At the ML-r²SCAN with HSE06's shift level, Nb0.87W0.13O2.565 glass (remark: a learned potential made the glass; this method failed a lab check) shows an estimated Tauc band gap of 4.0 eV.
According to ML-r²SCAN with HSE06's shift, Hf0.97Y0.03O1.985 glass (remark: a learned potential made the glass; this method failed a lab check) has an estimated Tauc band gap of 5.5 eV.